Estimated by a model fitted to DFT

Task: estimate the ML-r2SCAN+rVV10 result for Fm-3m Co(110) on C2/c LiTa3O8(110) (remark: this method failed a lab check: work of separation).
Answer: ideal work of separation 0.7 J/m²